Estimates for ideal, clean interfaces

crystal; method; remark; work of separation [J/m²]
rock-salt KH(100) with an orthorhombic SiSe2(010) overlayer; estimated r²SCAN+rVV10; -; 0.2
D8m V5Si3(110) with a B2 TbMg(111) overlayer; estimated r²SCAN+rVV10; -; 2.93
orthorhombic Ti6Ge5(010) with a cubic LuPd(100) overlayer; estimated r²SCAN+rVV10; -; 2.87
Fm-3m Fe3Si(100) on Pnnm CrB4(101); estimated r²SCAN+rVV10; -; 4.86
α2-Ti3Al(20-21) with an α-Pt2Si(112) overlayer; estimated r²SCAN+rVV10; -; 4.03
cubic CeO2(111) with a NaTl-type LiGa(111) overlayer; estimated r²SCAN+rVV10; this method failed a lab check: work of separation; 1.28
P63/mmc Ta2AlC(0001) on P63/mmc AuSn(10-11); estimated r²SCAN+rVV10; -; 3.29
Fm-3m Rb2TeCl6(110) on F-43m BN(110); estimated r²SCAN+rVV10; -; 0.29
hexagonal Nd(0001) with a trigonal Ta2C(01-11) overlayer; estimated r²SCAN+rVV10; -; 2.7
Be(0001) in contact with tungsten carbide-type MoC(10−11); estimated r²SCAN+rVV10; this method has passed no lab check, and failed one on pairs that react; 3.95
cubic Ar(111) with a fcc Cu(111) overlayer; estimated r²SCAN+rVV10; this method failed a lab check: work of separation; 0.22
P63/mmc Tc(10-11) on P21/c MoO2(010); estimated r²SCAN+rVV10; -; 3.17
monoclinic TaSb2(10-1) with a trigonal Ag2F(10-10) overlayer; estimated r²SCAN+rVV10; -; 1.01
Pnnm In4Se3(010) on Pnma SrHfO3(010); estimated r²SCAN+rVV10; -; 0.44
hexagonal AgCoO2(10-10) with a β-PbF2(110) overlayer; estimated r²SCAN+rVV10; -; 0.5
Fm-3m ThP(100) on I4/mcm Hf2Si(001); estimated r²SCAN+rVV10; -; 2.83